Estimates for ideal, clean interfaces

Crystal, Functional, Remark, Work of separation [J m⁻²]
Pm-3m LaMg(100) on P3m1 CuScS2(11-20), estimated r2SCAN+rVV10, this method failed a lab check: work of separation, 1.75
hexagonal hafnium diboride (10-11) on fcc copper (111), estimated r2SCAN+rVV10, -, 3.45
R-3m Ba3P2O8(0001) on P4/nmm PrOI(001), estimated r2SCAN+rVV10, -, 0.21
anti-ThCr2Si2-type Gd2BiO2 (001) on tetragonal Cr5B3 (101), estimated r2SCAN+rVV10, -, 3.39
cementite-type Cr3C (010) on orthorhombic OsAs2 (010), estimated r2SCAN+rVV10, this method failed a lab check: work of separation, 3.94
monoclinic tantalum triselenide (001) on cubic rubidium hexachlorotellurate (110), estimated r2SCAN+rVV10, this method failed a lab check: work of separation, 0.23
tetragonal BaNb4O6 (100) on tantalum nitride (10-10) (P-6m2), estimated r2SCAN+rVV10, -, 3.64
1T'-MoTe2 (001) on rhombohedral potassium bromate (11-20), estimated r2SCAN+rVV10, this method failed a lab check: work of separation, 0.24
zirconium (0001) bonded to molybdenum disilicide-type molybdenum disilicide (110), estimated r2SCAN+rVV10, "this method has passed no lab check, and failed one on pairs that react", 3.99
Pnma SrCaSi(100) on Fm-3m CaSe(100), estimated r2SCAN+rVV10, -, 0.58
P-31m Li2ZrF6(10-10) on Fm-3m SrPo(100), estimated r2SCAN+rVV10, -, 0.47
trigonal dititanium oxide (01-11) on cubic rubidium fluoride (100), estimated r2SCAN+rVV10, this method failed a lab check: work of separation, 0.52
osmium (0001) bonded to Ta-terminated tantalum nitride (0001) (tungsten carbide type), estimated r2SCAN+rVV10, "this method has passed no lab check, and failed one on pairs that react", 6.7
cubic silicon (110) on tetragonal copper gallium telluride (110), estimated r2SCAN+rVV10, -, 1.24
cubic trivanadium silicide (110) on monoclinic Nb2Se (001), estimated r2SCAN+rVV10, -, 2.93
RuAl(110) on VSi2(0001) (C40 structure), estimated r2SCAN+rVV10, "this method has passed no lab check, and failed one on pairs that react", 4.53
Fm-3m Au(100) on Fm-3m PbF2(110), estimated r2SCAN+rVV10, this method failed a lab check: work of separation, 0.54
δ-Ni2Si (100) on fcc lead (111), estimated r2SCAN+rVV10, -, 2.26
fcc rhodium (111) on tetragonal CuAu (101), estimated r2SCAN+rVV10, -, 3.46
Au(111) on NaCl(110) (rock salt structure), estimated r2SCAN+rVV10, this method failed a lab check: a work of adhesion's change between two substrates, 0.46
tetragonal MnGa (001) on hexagonal copper aluminum oxide (10-10), estimated r2SCAN+rVV10, this method failed a lab check: work of separation, 1.94
η′-Cu6Sn5 (100) on cubic zirconia (110), estimated r2SCAN+rVV10, this method failed a lab check: work of separation, 0.88
I41/amd Sn(110) on Pm-3m LiTl(111), estimated r2SCAN+rVV10, -, 1.33
tetragonal TiGa3 (001) on monoclinic Hf2Te (001), estimated r2SCAN+rVV10, -, 1.87
P63/mmc Ru(0001) on Pm-3m HoHg(100), estimated r2SCAN+rVV10, -, 3.76
cubic strontium oxide (100) on monoclinic lutetium niobate (010), estimated r2SCAN+rVV10, -, 0.74
orthorhombic titanium monosilicide (110) on bcc niobium (110), estimated r2SCAN+rVV10, -, 3.6
F-43m CdTe(110) on Cmc21 Ag2GeS3(100), estimated r2SCAN+rVV10, -, 0.26
bcc tantalum (111) on L21 Co2FeAl (100), estimated r2SCAN+rVV10, -, 4.83
orthorhombic hafnium disilicide (021) on perovskite calcium stannate (001), estimated r2SCAN+rVV10, this method failed a lab check: work of separation, 1.98
fluorite-type nickel disilicide (111) on rhombohedral antimony (0001), estimated r2SCAN+rVV10, -, 0.64
tetragonal tin (100) on orthorhombic CsCuO (110), estimated r2SCAN+rVV10, this method failed a lab check: work of separation, 0.37